Rough figures, taken from calculations and perturbed at random

crystal; case; functional; remark; result
monoclinic HfO2; 1NN complex of the F_i defect with a single Sn atom replacing Hf; approximate HSE06; "Sn_Hf–F_i can rearrange into a lower defect; the host may rearrange around F_i(0); F_i can rearrange into a lower defect"; charge-neutral pair binding energy -0.1 eV
bixbyite In2O3; single Ge atom replacing In paired with the Ti_In substitutional defect at nearest-neighbour distance; approximate HSE06; -; binding energy of the complex formed via Ge_In(+1) + Ti_In(+1) → Ge_In–Ti_In(+2) 0.06 eV